Li4Ta3NbO12 (R3, #146), Co atom occupying a Li lattice site; ML-r2SCAN with HSE06 band edges (remark: further charges may be stable); (1+/0) defect level above the top of the valence band: 4.28 eV
Au2SeS4 (P21/m, #11), S antisite on the Au site; ML-HSE (remark: further charges may be stable); (1+/0) defect level above the top of the valence band: 0.60 eV
SiC (F-43m, #216), B atom occupying a C lattice site; ML-DD-RSH-CAM (remark: further charges may be stable); (1+/0) defect level above the top of the valence band: 0.32 eV
B2S3 (Ama2), B on S's site; ML-HSE (remark: further charges may be stable); (1+/0) defect level above the top of the valence band: 1.00 eV
Hf3SnO8 (P2, #3), Fe atom occupying a Hf lattice site; ML-r2SCAN with HSE06 band edges (remark: further charges may be stable); (1+/0) defect level above the top of the valence band: 1.38 eV
Ba3Zr2O7 (I4/mmm, #139), Cl atom occupying an O lattice site; ML-r2SCAN with HSE06 band edges (remark: further charges may be stable); (1+/0) defect level above the top of the valence band: 4.70 eV
BaCuScTe2Se (Cmcm), I on Te's site; ML-DD-RSH-CAM (remark: further charges may be stable); (1+/0) defect level above the top of the valence band: 1.11 eV
Cd2SnSiAs4 (I-4, #82), Sn antisite on the Cd site; ML-r2SCAN+rVV10 with HSE06 band edges (remark: further charges may be stable); (1+/0) defect level above the top of the valence band: 0.88 eV
K2CeBiS4 (P2/m), S vacancy; ML-HSE (remark: further charges may be stable); (1+/0) defect level above the top of the valence band: 1.43 eV
BaCu6Ge2S8 (Pbcm), Hf on Ge's site; ML-r2SCAN with HSE06 band edges (remark: further charges may be stable); (1+/0) defect level above the top of the valence band: 0.07 eV
BaLa2ZnS5 (I4/mcm, #140), Co atom occupying a Zn lattice site; ML-HSE (remark: further charges may be stable); (1+/0) defect level above the top of the valence band: 0.29 eV
xenotime TbPO4, Fe atom occupying a Tb lattice site; ML-r2SCAN with HSE06 band edges (remark: further charges may be stable; 4f levels left out); (1+/0) defect level above the top of the valence band: 0.57 eV
Cu2ZnGeSe2S2 (Pmn21, #31), Sb atom occupying a Ge lattice site; ML-r2SCAN with HSE06 band edges (remark: further charges may be stable); (1+/0) defect level above the top of the valence band: 0.67 eV
LiSmSe2 (R-3m, #166), interstitial Sm; ML-r2SCAN+rVV10 with HSE06 band edges (remark: further charges may be stable; 4f levels left out); (1+/0) defect level above the top of the valence band: 2.20 eV
Zn5SeS4 (P-6, #174), Al atom occupying a Zn lattice site; ML-r2SCAN+rVV10 with HSE06 band edges (remark: further charges may be stable); (1+/0) defect level above the top of the valence band: 2.94 eV
AlN (P63mc, #186), Zr atom occupying an Al lattice site; ML-HSE (remark: further charges may be stable); (1+/0) defect level above the top of the valence band: 4.63 eV
Al2CO5 (Cmcm, #63), missing C atom; ML-r2SCAN with HSE06 band edges (remark: further charges may be stable); (1+/0) defect level above the top of the valence band: 1.69 eV
NaW2O5(AsO4) (P212121), Te on As's site; ML-HSE (remark: further charges may be stable); (1+/0) defect level above the top of the valence band: 3.08 eV
Sm3Au3Bi4 (I-43d, #220), H at an interstitial site; ML-r2SCAN+rVV10 with HSE06 band edges (remark: further charges may be stable; 4f levels left out); (1+/0) defect level above the top of the valence band: 0.69 eV
CsSrHf6N9 (P312, #149), Hf antisite on the Cs site; ML-HSE (remark: further charges may be stable); (1+/0) defect level above the top of the valence band: 2.23 eV
MgHgCd2Se4 (I-42m), Al on Mg's site; ML-HSE (remark: further charges may be stable); (1+/0) defect level above the top of the valence band: 1.61 eV
Mg2V2O7 (C2/m), O vacancy; ML-HSE (remark: further charges may be stable); (1+/0) defect level above the top of the valence band: 3.88 eV
WTe2 (P63/mmc, #194), missing W atom; ML-r2SCAN+rVV10 with HSE06 band edges (remark: further charges may be stable); (1+/0) defect level above the top of the valence band: 0.32 eV
CuScO2 (P63/mmc), Cr on Cu's site; ML-HSE (remark: further charges may be stable); (1+/0) defect level above the top of the valence band: 1.40 eV